Predictions of a model fitted to DFT for materials that may not exist.

formula & space group & system & theory & remark & result \\
\hline
Ag1 Al6 Ga6 In1 W2 & Pmm2 & - & ML-DFT (r2SCAN) & - & estimated band-gap energy 0.00 eV \\
amorphous Mo88Se12 oxide & - & - & ML-r2SCAN with HSE06's shift & a learned potential made the glass; this method failed a lab check & estimated E$_{g}$ (Tauc) 3.86 eV \\
Ge$_{7}$Te$_{56}$S$_{37}$ glass (at.%) & - & - & ML-r2SCAN with HSE06's shift & a learned potential made the glass; this method failed a lab check & estimated E$_{g}$ (Tauc) 0.70 eV \\
Ag1 Bi3 Se5 & C2/m & vacant selenium site, under the most favorable growth conditions for the defect & ML-r2SCAN+rVV10 with HSE06 band edges & further charges may be stable & formation energy (E$_{F}$ = E$_{g}$/2) 1.02 eV \\
Si$_{0.03125}$Ge$_{0.875}$Sn$_{0.09375}$/Hg$_{0.25}$Zn$_{0.4375}$Cd$_{0.3125}$S interface grown on B(110) & - & - & ML-HSE06 + SOC & this method failed a lab check & electron barrier from the first layer into the second layer -0.25 eV \\
Ca1 O4 Sn1 Sr1 & P-1 & - & ML-DFT (r2SCAN) & - & enthalpy of formation -2.63 eV/atom \\
Mg5 Mn1 S6 & C2/m & - & ML-r2SCAN+rVV10 & - & shear modulus of elasticity 57 GPa \\
F1 Na2 O4 Tc1 & I4$_{1}$/amd & - & ML-DFT (r2SCAN) & - & valence-band hole effective mass 9.7 m0 \\
Ag1 Li3 O2 & Ibam & terbium-on-lithium substitution, under the most favorable growth conditions for the defect & ML-r2SCAN with HSE06 band edges & further charges may be stable & formation energy (E$_{F}$ = E$_{g}$/2) 4.38 eV \\
Ba2 Mg1 O13 Te3 Tl2 & P-3m1 & - & ML-hybrid DFT (HSE06) & - & optical dielectric constant 3.72 \\
Be3 Sn1 Te4 & Pbcm & - & ML-r2SCAN+rVV10 & - & shear modulus of elasticity 27.0 GPa \\
Ca2 Ge4 La1 Zn4 & Immm & neutral vacant zinc site, μ_Zn at the Zn-rich limit & ML-DFT (r2SCAN) & - & energy of formation 0.50 eV \\
V4Si2C3 & P-3m1 & (0001) surface & ML-DFT (r2SCAN) & - & surface energy γ 1.38 J/m^2 \\
In2 S4 Sn1 & Cccm & - & ML-hybrid DFT (HSE06) & - & estimated band-gap energy 2.12 eV \\
amorphous La37Si33Al30 oxynitride with 34% N & - & - & an ML model of a learned potential & - & density ρ 4.45 g/cm3 \\
β-In$_{0.25}$Al$_{0.75}$GaO$_{3}$/β-Ga$_{0.5}$Al$_{1.5}$O$_{3}$ interface grown on β-Al$_{0.25}$In$_{0.25}$Ga$_{1.5}$O$_{3}$(010) & - & - & an ML model of a dielectric-dependent hybrid + SOC & this method failed a lab check & hole barrier from the first layer into the second layer 0.15 eV \\
I4/m Nb$_{5}$Se$_{4}$(100)/Fd-3m Si(111) interface & - & - & ML-r2SCAN+rVV10 & this method failed a lab check & work per unit area to separate the interface into two free surfaces 1.29 J/m^2 \\
Au1 Mg3 O6 Y1 & R-3c & - & ML-DFT (r2SCAN) & - & enthalpy of formation -2.40 eV/atom \\
Ge$_{36}$Te$_{27}$Se$_{37}$ glass (at.%) & - & - & ML-r2SCAN with HSE06's shift & a learned potential made the glass; this method failed a lab check & estimated E$_{g}$ (Tauc) 0.84 eV \\
Pm-3m Fe$_{4}$N(110) deposited on Cc Cu$_{2}$GeS$_{3}$(010) & - & - & ML-r2SCAN+rVV10 with HSE06 band edges & this method failed a lab check & electron Schottky barrier 0.48 eV \\
amorphous As23Se17Te60 & - & - & an ML model of a learned potential & - & density ρ 5.34 g/cm3 \\
Cd$_{0.9375}$Hg$_{0.0625}$S/Ga$_{0.9375}$Al$_{0.0625}$Sb interface grown on InAs(001) & - & - & ML-HSE06 + SOC & this method failed a lab check & hole barrier from the first layer into the second layer -1.72 eV \\
Ba1 F7 Sr1 Tl1 & P2/c & - & ML-r2SCAN+U & - & valence-band hole effective mass 12.1 m0 \\
Cs4 Mg6 O27 P6 Th2 & P-1 & - & ML-DFT (r2SCAN) & without LO-TO splitting & top zone-centre optical mode 1141 1/cm \\
S5 Se1 Si3 & C2/m & - & ML-r2SCAN+rVV10 & - & enthalpy of formation -0.66 eV/atom \\
NiAs on top of GaN(0001) & - & - & ML-r2SCAN with HSE06 band edges & this method failed a lab check & electron Schottky barrier 0.83 eV \\
CaGeO3 & R-3 & (02-21) surface, from the bulk band edges & ML-DFT (r2SCAN) & - & ionization energy 6.81 eV \\
In3Zr on amorphous HfO2 with 7 O/nm² between them & - & - & ML-DFT (r2SCAN) & a learned potential made the glass; this method failed a lab check & eWF 4.34 eV \\
CsAgTiTe3 & Cmcm & - & ML-r2SCAN+rVV10 & - & enthalpy of formation -0.81 eV/atom \\
Cu1 Hf2 Ir2 Li1 Sn2 & R3m & - & ML-hybrid DFT (HSE06) & - & estimated band-gap energy 0.80 eV \\
ZnO–In$_{2}$O$_{3}$–WO$_{3}$ glass (58 mol% ZnO, 23.5 mol% In$_{2}$O$_{3}$, 18.5 mol% WO$_{3}$) & - & - & ML-r2SCAN+rVV10 & a learned potential made the glass & formation energy -1.81 eV/atom \\
Be1 Ga4 Mn1 S8 & P-4 & - & ML-r2SCAN+rVV10 & - & valence-band hole effective mass 3.7 m0 \\